# Surrogate-model predictions for known or invented materials

Crystal	Symmetry	System	Method	Result
(210) GeTi surface	P2<sub>1</sub>3	-	ML-BEEF-vdW, on RPBE's structures	adsorption energy of O by BEEF-vdW -1.33 eV
ZrCo12B6	R-3m	(10-14) surface	an ML model of the study of adsorption in HSE06+D4 (starting from r2SCAN's structures)	adsorption energy of C by HSE06+D4 1.39 eV
Fe5Co2Ge4B2	Cmmm	(041) surface	ML-r2SCAN meta-GGA	adsorption energy of CO by r2SCAN -1.69 eV
(100) Ge<sub>3</sub>N<sub>3</sub>Y surface	C2	-	ML-r2SCAN meta-GGA	adsorption energy of S by r2SCAN -1.26 eV
(113) Cu<sub>3</sub>Pt<sub>5</sub> surface	P1	-	ML-r2SCAN meta-GGA	adsorption energy of S by r2SCAN -1.91 eV
(130) Co<sub>6</sub>V<sub>4</sub>Zr surface	Cmcm	-	ML-RPBE	adsorption energy of H by RPBE -0.79 eV
(0001) MgSn<sub>6</sub>V<sub>6</sub> surface	P6/mmm	-	ML-RPBE	adsorption energy of OH by RPBE -1.34 eV
(10-1) Ca<sub>5</sub>MnS<sub>6</sub> surface	C2/m	-	ML-RPBE	adsorption energy of O by RPBE 1.46 eV
(110) BaBeTe<sub>2</sub> surface	I-42d	-	ML-RPBE	adsorption energy of H by RPBE 1.05 eV
(10-11) BInSc surface	R-3m	-	ML-BEEF-vdW, on RPBE's structures	adsorption energy of OH by BEEF-vdW -1.65 eV
FeB2C	P42/mbc	(001) surface	an ML model of the study of adsorption in HSE06 (starting from r2SCAN's structures)	adsorption energy of CO by HSE06 -1.33 eV
Nb4MnPt5	P4/mmm	(105) surface	an ML model of the study of adsorption in HSE06+D4 (starting from r2SCAN's structures)	adsorption energy of O by HSE06+D4 -2.12 eV
(110) In<sub>2</sub>IrO<sub>6</sub> surface	C2/c	-	ML-RPBE	adsorption energy of O by RPBE 3.11 eV
(0001) KNi<sub>3</sub>Si surface	P6/mmm	-	ML-RPBE	adsorption energy of NH2 by RPBE -0.10 eV
(102) Ga<sub>4</sub>P<sub>3</sub>Sb surface	Amm2	-	ML-r2SCAN meta-GGA	adsorption energy of H by r2SCAN 0.09 eV
(31-1) InPdZn<sub>11</sub> surface	C2/m	-	ML-r2SCAN meta-GGA	adsorption energy of H by r2SCAN 0.11 eV
(110) BCo<sub>2</sub>Fe surface	Fm-3m	-	an ML model of the study of adsorption in HSE06+D4 (starting from r2SCAN's structures)	adsorption energy of H by HSE06+D4 -0.89 eV
Sr2Zn5Sn3	P4mm	(112) surface	an ML model of the study of adsorption in HSE06 (starting from r2SCAN's structures)	adsorption energy of F by HSE06 -1.60 eV
Y13Al2	P-1	(03-1) surface	ML-RPBE	adsorption energy of OH by RPBE -2.59 eV
Fe3W	P42/mmc	(101) surface	an ML model of the study of adsorption in HSE06 (starting from r2SCAN's structures)	adsorption energy of S by HSE06 -2.74 eV
(110) Au<sub>2</sub>Cu<sub>3</sub>Ir<sub>10</sub>Sb<sub>9</sub>Te<sub>6</sub> surface	P-4m2	-	ML-RPBE	adsorption energy of COOH by RPBE -0.79 eV
(100) GeLuPt<sub>2</sub> surface	Pnma	-	ML-RPBE	adsorption energy of H by RPBE -0.30 eV
(100) AlAsHf surface	Amm2	-	ML-RPBE	adsorption energy of H by RPBE -0.38 eV
potassium ytterbium selenide (KYbSe<sub>2</sub>)	R-3m	(0001) surface	ML-RPBE	adsorption energy of O by RPBE 1.66 eV